ML-r²SCAN gives cubic Rh<sub>3</sub>Ag<sub>2</sub>P (rhodium silver phosphide) in P4<sub>1</sub>32, no. 213 an estimated energy band gap of 0.00 eV.
ML-r²SCAN with HSE06's shift predicts that amorphous Si65Zr28Ca7 oxide (remark: a learned potential made the glass; this method failed a lab check) has an estimated optical band gap E<sub>g</sub> from the Tauc plot of 5.88 eV.
ML-r²SCAN predicts that the (010) surface of Bi2MgS4 in P21/c has an E<sub>vac</sub> − E<sub>VBM</sub> of 5.85 eV.
an ML model of a dielectric-dependent hybrid with spin–orbit coupling predicts that the β-AlGaO<sub>3</sub>/β-Al<sub>0.5</sub>In<sub>0.25</sub>Ga<sub>1.25</sub>O<sub>3</sub> heterojunction, coherently strained to (−201)-oriented β-AlIn<sub>0.25</sub>Ga<sub>0.75</sub>O<sub>3</sub> (remark: this method failed a lab check) has a conduction band offset E<sub>c</sub>(second layer) − E<sub>c</sub>(first layer) of -0.56 eV.